Estimated by a model fitted to DFT

When R-3m KDyS2 (10-14) with a Pm-3m CsPbF3 (110) overlayer is calculated with ML-r2SCAN+rVV10, the ideal work of separation (W_sep) is 0.6 J/m2.

We ran ML-r2SCAN+rVV10 on P6/mmm ZrB2 (10-11) with an I41md TaP (103) overlayer and found that its ideal work of separation (W_sep) is 2.8 J/m2.

When P6/mmm AlB2 (0001) with a P4/mbm Hf3Si2 (100) overlayer is calculated with ML-r2SCAN+rVV10, the ideal work of separation (W_sep) is 3.8 J/m2.

We ran ML-r2SCAN+rVV10 on Pm-3m CuAu3 (110) with a Pm-3m Sc3InN (110) overlayer and found that its ideal work of separation (W_sep) is 3.2 J/m2.

When Pm-3m PbTiO3 (100) with a R-3m MgAl2Se4 (0001) overlayer is calculated with ML-r2SCAN+rVV10, the ideal work of separation (W_sep) is 0.3 J/m2.

We ran ML-r2SCAN+rVV10 on TiAl (101) on a LaScO3 (010) substrate (remark: this method failed a lab check: a work of adhesion's change between two substrates) and found that its separation work is 1.8 J/m2.

We ran ML-r2SCAN+rVV10 on P63/mmc Re(0001) on R-3m Ba3As2O8(01-12) (remark: this method failed a lab check: work of separation) and found that its ideal work of separation (W_sep) is 0.9 J/m2.

When I4/mmm TiAl3(001) on C2/c Li3TaO4(001) is calculated with ML-r2SCAN+rVV10 (remark: this method failed a lab check: work of separation), the ideal work of separation (W_sep) is 1.2 J/m2.